formula; space group; theory; formation energy [eV/atom]
orthorhombic Hf₃Pt₁₂Ag; Fmmm; ML-DFT (r2SCAN); -0.84
Cd2Si3S; P21/m; ML-r2SCAN+rVV10; -0.21